Formula	Space group	Case	Theory	Surface energy per unit area [J/m2]
LaCo2GaC	Cmcm, #63	(001) slab	ML-r²SCAN	1.60